Estimates, from a fitted model

Columns: ML-estimated formation enthalpy [eV per atom]; ML-estimated melting temperature [K]
ZrGdF7: -4.15 1246
Zr5Se8: -1.56 1871
AuEu: -0.84 1361
CeNaTl2F6 (No. 225): -3.06 1067
AsNi2 (No. 139): -0.28 1283
RuAs12 (Im-3): -0.12 938
InNaF4: -2.87 1100
AgErO2 (No. 11): -2.53 2001
Pt4Er3: -1.21 1998
PtIn: -0.55 1519
LiMn (Immm): -0.01 898
TmBr3: -2.16 1174
Cu2O6: -0.17 589
Sb2O: -0.70 901
Sr2NdBiAl6: -0.49 1436
Cu2.7Cd0.3As2O8 (P21/c): -1.22 1182
ZnSn: -0.02 460
NiHfF6: -3.34 1340
AgCSeN: 0.33 519
Ge0.97Ag0.03: 0.04 783
TePbO4: -1.23 1266
Rh2Sc: -0.66 1933
SrH2O2 (No. 164): -2.01 1007
Ba2YMg3Se7: -1.87 1558
Li2Te2Pb (No. 139): -0.77 1060
Cu0.16Mn0.84O: -1.82 1747
AsI5 (C2/c): -0.06 385
BaY2N2O9: -2.11 1234
ReHO4: -1.43 507
TiSeO5 (Pnma): -1.81 1028
Ru2In3: -0.11 1392
Sn0.0023Pd0.9977: -0.03 1809